Within ML-DFT (r2SCAN), tetragonal Ba<sub>7</sub>Sr<sub>2</sub>Ga<sub>3</sub>Ni<sub>5</sub>Pt<sub>6</sub> in P4mm is found to have a Drude plasma energy ħΩ_p of 2.05 eV.
orthorhombic ZrCuGa in Imm2 was studied in ML-DFT (r2SCAN), where its Drude plasma energy ħΩ_p equals 3.75 eV.
LaNi12 in I4/mmm was studied in ML-DFT (r2SCAN), where its Drude plasma energy ħΩ_p equals 3.44 eV.
orthorhombic Ag<sub>3</sub>OSb<sub>2</sub> in Immm was studied in ML-r2SCAN+rVV10, where its Drude plasma energy ħΩ_p equals 4.42 eV.
Within ML-DFT (r2SCAN), rhombohedral LaAgCa<sub>2</sub> in R-3m is found to have a Drude plasma energy ħΩ_p of 2.31 eV.
Within ML-r2SCAN+U, monoclinic SrLa<sub>15</sub>Ni<sub>8</sub>O<sub>32</sub> in Cm is found to have a Drude plasma energy ħΩ_p of 0.91 eV.
orthorhombic Ta<sub>3</sub>RuPt<sub>2</sub> in Pmma was studied in ML-DFT (r2SCAN), where its Drude plasma energy ħΩ_p equals 4.42 eV.
Within ML-DFT (r2SCAN), cubic Mg<sub>6</sub>Pd<sub>2</sub>Ag in F-43m is found to have a Drude plasma energy ħΩ_p of 5.48 eV.
monoclinic La<sub>2</sub>AgAl<sub>3</sub> in Cm was studied in ML-DFT (r2SCAN), where its Drude plasma energy ħΩ_p equals 2.32 eV.
tetragonal Ni<sub>3</sub>Pt<sub>4</sub>Ga in I4/mmm was studied in ML-DFT (r2SCAN), where its Drude plasma energy ħΩ_p equals 4.60 eV.
rhombohedral AgRhSe<sub>2</sub> in R-3m was studied in ML-DFT (r2SCAN), where its Drude plasma energy ħΩ_p equals 0.51 eV.
Within ML-DFT (r2SCAN), La6VAs2 in Immm is found to have a Drude plasma energy ħΩ_p of 1.47 eV.
orthorhombic CaAlGa<sub>2</sub>Pd<sub>4</sub> in Pnna was studied in ML-DFT (r2SCAN), where its Drude plasma energy ħΩ_p equals 4.83 eV.
orthorhombic AsV<sub>3</sub>O<sub>6</sub> in Cmmm was studied in ML-DFT (r2SCAN), where its Drude plasma energy ħΩ_p equals 1.85 eV.
Within ML-DFT (r2SCAN), orthorhombic Y<sub>18</sub>Zr<sub>10</sub>Ga<sub>15</sub>Sn<sub>5</sub>Bi<sub>12</sub> in Cmmm is found to have a Drude plasma energy ħΩ_p of 1.79 eV.
Within ML-DFT (r2SCAN), orthorhombic V<sub>5</sub>Rh<sub>6</sub>Te in Immm is found to have a Drude plasma energy ħΩ_p of 2.27 eV.
Within ML-DFT (r2SCAN), orthorhombic BaLa<sub>2</sub>AgF<sub>2</sub>In<sub>3</sub> in Amm2 is found to have a Drude plasma energy ħΩ_p of 2.56 eV.
Within ML-DFT (r2SCAN), orthorhombic ScGe in Cmcm is found to have a Drude plasma energy ħΩ_p of 3.94 eV.
orthorhombic MnFe<sub>6</sub>B<sub>2</sub> in Immm was studied in ML-DFT (r2SCAN), where its Drude plasma energy ħΩ_p equals 2.94 eV.
Within ML-DFT (r2SCAN), orthorhombic Sr<sub>2</sub>Cu<sub>2</sub>Zn in Cmmm is found to have a Drude plasma energy ħΩ_p of 4.72 eV.
Within ML-DFT (r2SCAN), cubic Mg<sub>8</sub>Ni<sub>4</sub>B in Fd-3m is found to have a Drude plasma energy ħΩ_p of 3.52 eV.
Within ML-DFT (r2SCAN), BaHf6Ti2CoAs4 in I4/mmm is found to have a Drude plasma energy ħΩ_p of 2.82 eV.
triclinic LaErZn<sub>2</sub>Pt<sub>2</sub> in P-1 was studied in ML-DFT (r2SCAN), where its Drude plasma energy ħΩ_p equals 3.67 eV.
Pb2Pd2O7 in Fd-3m was studied in ML-DFT (r2SCAN), where its Drude plasma energy ħΩ_p equals 1.69 eV.